Machine-learning estimates, not calculations

| Crystal | System | Method | Remark | Thermodynamic charge transition level (+3/+2) from the valence band [eV] |
|---|---|---|---|---|
| 4H-SiC | nearest-neighbor pair of S on the C site and a Na atom occupying a C site | ML-estimated HSE06 | shallow levels aren't counted | 0.52 |